{"formula": "LiBaVO4", "sg": "Pnma", "case": "(100) surface", "xc": "ML-r2SCAN+rVV10", "E_vac − E_VBM [eV]": 5.37}
{"formula": "LiLaTl", "sg": "P-6m2", "xc": "ML-DFT-r2SCAN", "G [GPa]": 23.5}
{"formula": "Al0.5625Ga0.4375As0.125P0.875/AlAs heterojunction, pseudomorphic on GaP(001)", "xc": "ML-HSE06 + SOC", "remark": "this method failed a lab check", "conduction band step from Al0.5625Ga0.4375As0.125P0.875 to AlAs [eV]": -0.18}
{"formula": "Dy4Rh7Ge6", "sg": "Im-3m, #229", "xc": "ML-DFT-r2SCAN", "G [GPa]": 85}